Calculated results with some random noise added

| Compound | Symmetry | Case | Theory | Remark | Result |
|---|---|---|---|---|---|
| monoclinic gallium(III) oxide | - | defect pair of a C dopant on an O site and a Fe dopant on a Ga site (C_{O}–Fe_{Ga}) | approximate HSE06 | the host may rearrange around C_O–Fe_Ga(+6); C_O–Fe_Ga(+6) may not be converged; the host may rearrange around C_O–Fe_Ga(+5); C_O–Fe_Ga(+5) may not be converged | transition level above valence band (+6/+5) 1.53 eV |
| monoclinic ordered Hf0.5Zr0.5O2 | Pc, #7 | defect pair of an O interstitial and an O interstitial (O_{i}–O_{i}), long-range-ordered alloy | approximate HSE06 | - | binding energy (positive if they attract) (between neutral defects) 0.25 eV |
| theta-aluminum oxide | - | defect pair of a N dopant on an O site and a H interstitial (N_{O}–H_{i}) | approximate HSE06 | - | transition level above valence band (+2/0) 0.57 eV |
| monoclinic HfO2 | P21/c | Lu on Hf's site next to Sc on Hf's site | approximate HSE06 | the host may rearrange around Lu_Hf–Sc_Hf(+1) | transition level above valence band (+1/0) 0.1 eV |
| monoclinic zirconium dioxide | - | defect pair of an Al dopant on a Zr site and a Ge dopant on a Zr site (Al_{Zr}–Ge_{Zr}) | approximate HSE06 | - | binding energy (positive if they attract) (Al_Zr(0) + Ge_Zr(0) → Al_Zr–Ge_Zr(0)) 0.48 eV |
| α-quartz silicon dioxide | - | defect pair of a C dopant on an O site and a Cu interstitial (C_{O}–Cu_{i}) | approximate HSE06 | - | transition level above valence band (+2/+1) 1.05 eV |
| cubic boron arsenide | F-43m, #216 | defect pair of a Si dopant on a B site and a Si dopant on a B site (Si_{B}–Si_{B}) | approximate HSE06 | - | binding energy (positive if they attract) (Si_B(+1) + Si_B(+1) + e⁻ → Si_B–Si_B(+1)) 0 eV |
| germanium | - | He_{i} diffusion, neutral charge state | approximate HSE06 | - | migration barrier (in all three dimensions) 0.51 eV |
| 3C-silicon carbide | F-43m, #216 | Mn_{i} diffusion, 1+ charge state | approximate r²SCAN | At the highest saddle the closed shell isn't the lowest electronic state; If the spin changes on the way, to 4 unpaired electrons, the barrier in r2SCAN could be as low as 2.45 eV; If the spin changes on the way, to 4 unpaired electrons, the barrier in HSE06 could be as low as 2.24 eV; If the spin changes on the way, to 2 unpaired electrons, the barrier in r2SCAN in the smaller cell could be as low as 3.25 eV | migration barrier (in all three dimensions) 3.56 eV |
| h-boron nitride | - | defect pair of a C dopant on a B site and a Si dopant on a B site (C_{B}–Si_{B}) | approximate HSE06 | - | binding energy (positive if they attract) (between neutral defects) 0.21 eV |
| gallium(III) nitride | - | defect pair of an As dopant on a N site and a Ga vacancy (As_{N}–V_{Ga}) | approximate HSE06 | As_N–v_Ga(0) can rearrange into a lower defect; As_N–v_Ga can rearrange into a lower defect | binding energy (positive if they attract) (As_N(0) + v_Ga(0) → As_N–v_Ga(0)) 3.88 eV |
| beta-silicon nitride | - | defect pair of a B dopant on a Si site and an O interstitial (B_{Si}–O_{i}) | approximate HSE06 | B_Si–O_i can rearrange into a lower defect; the host may rearrange around O_i(-2) | binding energy (positive if they attract) (Fermi level at mid-gap) 0.05 eV |